Machine-learning estimates, not calculations

Within ML-r2SCAN+rVV10, a lanthanum yttrium oxide (100)/KTbS2(10-14) junction is found to have a work of separation of 0.94 J/m². Within ML-r2SCAN+rVV10, a LiPd(0001)/lanthanum tristannide (110) junction is found to have a work of separation of 2.16 J/m². Pnma SrRuO3(010) on P63mc PbI2(0001) was studied in ML-r2SCAN+rVV10 (remark: this method failed a lab check: work of separation), where its work of separation equals 0.52 J/m². Within ML-r2SCAN+rVV10, an YPt3(110)/manganese antimonide (10-10) junction is found to have a work of separation of 3.27 J/m². Within ML-r2SCAN+rVV10, a TaIr3(110)/Ti2GaC(0001) junction is found to have a work of separation of 6.13 J/m². Within ML-r2SCAN+rVV10, a potassium cuprate(III) (010)/praseodymium oxysulfide (0001) junction is found to have a work of separation of 0.6 J/m². Within ML-r2SCAN+rVV10, a titanium disilicide (021) [Cmcm]/LaRu2(110) junction is found to have a work of separation of 4.13 J/m². an arsenic(0001)/NdHg(110) junction was studied in ML-r2SCAN+rVV10, where its work of separation equals 1.25 J/m². a dimolybdenum carbide (010)/lead bromide (001) junction was studied in ML-r2SCAN+rVV10 (remark: this method failed a lab check: work of separation), where its work of separation equals 1.31 J/m². an Ag3Sn(001)/TiRe(100) junction was studied in ML-r2SCAN+rVV10, where its work of separation equals 3.56 J/m². Within ML-r2SCAN+rVV10, a gallium arsenide (110)/silver indium sulfide (110) junction is found to have a work of separation of 1.38 J/m². an YPt2(111)/iridium(100) junction was studied in ML-r2SCAN+rVV10, where its work of separation equals 4.87 J/m². an YIr2(110)/Cu2SnTe3(010) junction was studied in ML-r2SCAN+rVV10, where its work of separation equals 2.39 J/m². Within ML-r2SCAN+rVV10, a lithium telluride (110)/zirconium molybdate (001) junction is found to have a work of separation of 0.66 J/m². Within ML-r2SCAN+rVV10, R-3m LiPb(01-12) on F-43m GaAs(110) (remark: this method failed a lab check: work of separation) is found to have a work of separation of 0.65 J/m². Within ML-r2SCAN+rVV10, R-3m Ti8C5(01-12) on I4/mmm Hf3Te2(001) is found to have a work of separation of 0.94 J/m².